| Compound | Symmetry | Theory | ε2 at 633 nm |
|---|---|---|---|
| tetragonal Al₂MnRu | P4/mmm, No. 123 | ML-r²SCAN | 20 |
| orthorhombic In₅Rh₆Zn | Cmmm, No. 65 | ML-r²SCAN | 18 |
| tetragonal GePd₆V | P4/mmm, No. 123 | ML-r²SCAN | 36 |
| tetragonal Ca₈In | I4/mmm, No. 139 | ML-r²SCAN | 6 |
| orthorhombic Co₁₂Cu₂V₃ | Pmmn, No. 59 | ML-r²SCAN | 35 |
| Ti6CuSn2 | P-62m | ML-r²SCAN | 19 |
| monoclinic Au₄In₃Sn₂ | C2/m, No. 12 | ML-r²SCAN | 23 |
| monoclinic CaSn₂Sr₂ | C2/m, No. 12 | ML-r²SCAN | 19 |
| Y3Hf3Zn6Si4 | I4/mmm | ML-r²SCAN | 19 |
| tetragonal Ag₄RhY₅ | P4/mmm, No. 123 | ML-r²SCAN | 7 |
| CsAg2 | P63/mmc | ML-r²SCAN | 9 |
| orthorhombic SnTeV₂ | Imm2, No. 44 | ML-r²SCAN | 19 |
| cubic GaGeSc₂ | Fm3̄m, No. 225 | ML-r²SCAN | 20 |
| tetragonal CMnNi₂Zn | P4/mmm, No. 123 | ML-r²SCAN | 18 |
| monoclinic Au₉Fe₂InNb | P2₁/c, No. 14 | ML-r²SCAN | 22 |
| orthorhombic MoSc₃ | Imm2, No. 44 | ML-r²SCAN | 23 |